Compound & Space group & Functional & Result \\
\hline
Al4Ge2Te3C2S & P-1 & ML-r2SCAN & optical dielectric constant calculated with r2SCAN 8.5 \\
CaLaAgS$_3$ & No. 12 & ML-HSE06 & high-frequency dielectric constant 5.95 \\
RbBa2Y3ZnTe3S5 & P3m1 & ML-r2SCAN & optical dielectric constant calculated with r2SCAN 5.55 \\
Ca$_2$MoCl$_3$O$_3$F$_{19}$ & No. 9 & ML-HSE06 & high-frequency dielectric constant 2.23 \\
Ba$_2$LaTaO$_6$ & No. 14 & ML-HSE06 & high-frequency dielectric constant 4.07 \\
KGaBr$_3$ & No. 11 & ML-HSE06 & high-frequency dielectric constant 3.08 \\
CaY$_2$O$_4$ & No. 62 & ML-r2SCAN & optical dielectric constant calculated with r2SCAN 3.89 \\
PrZn$_3$In$_2$HSe$_2$O$_{14}$ & No. 14 & ML-HSE06 & high-frequency dielectric constant 3.48 \\
AuSb(PO$_4$)$_2$ & No. 12 & ML-HSE06+D3 & high-frequency dielectric constant 2.81 \\
KGaP2Te6 & P21 & ML-r2SCAN & high-frequency dielectric constant 8.7 \\
Ba$_2$NiWO$_6$ & No. 12 & ML-r²SCAN+U and HSE06 & high-frequency dielectric constant 4.43 \\
KCeScPS$_4$O$_2$ & No. 14 & ML-r²SCAN+rVV10 and HSE06 & high-frequency dielectric constant 3.97 \\
CsRb$_2$Sc(PO$_4$)$_2$ & No. 164 & ML-r2SCAN & optical dielectric constant calculated with r2SCAN 2.82 \\
Sr$_2$Ag$_2$SnS$_5$ & No. 12 & ML-HSE06 & high-frequency dielectric constant 6.58 \\
Na$_6$ZnSi$_2$ & No. 12 & ML-r2SCAN & high-frequency dielectric constant 12.3 \\
Ba2NiThO6 & Fm-3m & ML-r2SCAN & optical dielectric constant calculated with r2SCAN 6.62 \\